Calculated results with some random noise added

[approximate HSE06] 3C-SiC (F-43m), 1NN complex of B on the Si sublattice with O on the C sublattice: binding energy of the complex formed via B_Si(-1) + O_C(+2) → B_Si–O_C(+1) = 1.87 eV
[approximate HSE06] α-Al2O3 (R-3c), 1NN complex of substitutional Si on the Al site with the Ca-on-Al substitution: fixed-charge binding energy for Ca_Al(+1) + Si_Al(+1) → Ca_Al–Si_Al(+2) = -0.45 eV
[approximate HSE06] monoclinic HfO2 (P21/c), C on O's site next to interstitial H: Fermi-level-dependent binding energy at the conduction band's bottom = 0.08 eV
[approximate HSE06] bixbyite In2O3 (Ia-3), O at an interstitial site with Zr substituting for In as its nearest neighbour: binding energy for Zr_In(+1) + O_i(0) → Zr_In–O_i(+1) = 0.87 eV